Task: estimate the ML-r2SCAN result for rhombohedral Ba1 Ga2 Ge1 Pd4 (space group R-3m, no. 166).
Answer: interband imaginary permittivity ε″ at 2 eV 11

Q: What does ML-r2SCAN give for cubic Fe4 Pt1 Y1 (space group F-43m, no. 216)?
A: The cohesion energy is 4.9 eV per atom.

Task: estimate the ML-r2SCAN result for tetragonal Co2 Ir9 Ru1 (space group P4/mmm, no. 123).
Answer: lowest plasma frequency ωp 4.0 eV

Task: estimate the ML-r2SCAN result for trigonal B2 Be1 Mg2 Rh5 (space group P31m, no. 157).
Answer: real permittivity ε′ at 633 nm -2